Crystal, Space group, Case, Method, Remark, Result
(100)-oriented V3O surface, "P4_2/n, No. 86", -, ML-r2SCAN+rVV10, -, surface energy 2.6 J/m²
Sc8C3O4N, "R-3m, No. 166", "neutral oxygen-site vacancy, O-rich conditions", ML-r²SCAN, -, formation energy E_f 6.6 eV
(21-31)-oriented Nb6AlPS6 surface, "P6_3/m, No. 176", -, ML-r2SCAN+rVV10, -, surface energy 1.2 J/m²
(11-20)-oriented Li2AlHO2 surface, "P-3m1, No. 164", from the bulk band edges, ML-r²SCAN, -, IP 5.8 eV
Cu2GeSnTe2S2, Fmm2, -, "ML-HSE06 with spin-orbit coupling where it matters, averaged at 300 K, over all directions", -, average effective mass of holes with the HSE06 hybrid functional 0.4 m₀
(041)-oriented ZrAuZn surface, "C222_1, No. 20", -, ML-r²SCAN, -, surface energy 1.6 J/m²
trilithium tantalate (Li3TaO4), "I4/mmm, No. 139", yttrium-for-tantalum substitution, ML-DD-RSH-CAM, further charges may be stable, (0/-) charge transition level above the VBM 1.7 eV
NaCa3F9, "P2_1/m, No. 11", -, ML-r²SCAN, -, shear elastic modulus 31 GPa